Surrogate-model predictions

hexagonal YGa2(10-11) on top of orthorhombic Ag2SO4(011) | ML-r2SCAN+rVV10 (remark: this method failed a lab check: work of separation) | work of separation W_sep 1.8 J/m²
tetragonal Ba2Nb5O9(001) on top of hexagonal LaZn5(10-10) | ML-r2SCAN+rVV10 | work of separation W_sep 1.9 J/m²
tetragonal Sr2Nb5O9(001) on top of cubic ScPt3(100) | ML-r2SCAN+rVV10 | work of separation W_sep 2.6 J/m²
Pnma Ni2Ge(001) on Pnma HfSi(001) | ML-r2SCAN+rVV10 | work of separation W_sep 3.8 J/m²
orthorhombic Cu2GeTe3(010) on top of body-centered cubic Ta(100) | ML-r2SCAN+rVV10 | work of separation W_sep 3 J/m²
P63/mmc Ti3Al(10-10) on Fd-3m NdPt2(111) | ML-r2SCAN+rVV10 | work of separation W_sep 4 J/m²
orthorhombic Nb3B4(001) on top of cubic ZnS(110) | ML-r2SCAN+rVV10 (remark: this method failed a lab check: work of separation) | work of separation W_sep 2.2 J/m²
α-Ti3AlC2(0001) on top of face-centered cubic Rh(111) | ML-r2SCAN+rVV10 | work of separation W_sep 5.9 J/m²
cubic ZrRu(111) on top of cubic AlAs(110) | ML-r2SCAN+rVV10 (remark: this method failed a lab check: work of separation) | work of separation W_sep 2.7 J/m²
Pnma ZrPtGe(100) on I-42d ZnGeAs2(100) | ML-r2SCAN+rVV10 (remark: this method failed a lab check: work of separation) | work of separation W_sep 2.9 J/m²
tetragonal Ti5Si4(100) on top of cubic Li2S(111) | ML-r2SCAN+rVV10 (remark: this method failed a lab check: work of separation) | work of separation W_sep 1.1 J/m²
cubic CeO2(111) on top of orthorhombic SrCaGe(100) | ML-r2SCAN+rVV10 | work of separation W_sep 1.1 J/m²
monoclinic MoO2(100) on top of orthorhombic AuSn4(001) | ML-r2SCAN+rVV10 | work of separation W_sep 0.7 J/m²
Pt(111)/MgB-terminated MgB2(10−14) | ML-r2SCAN+rVV10 (remark: this method has passed no lab check, and failed one on pairs that react) | work of separation W_sep 3.8 J/m²
tetragonal Mo2N(100) on top of cubic ScSb(100) | ML-r2SCAN+rVV10 | work of separation W_sep 2.4 J/m²
tetragonal CoSn2(110) on top of hexagonal WB2(0001) | ML-r2SCAN+rVV10 | work of separation W_sep 3.4 J/m²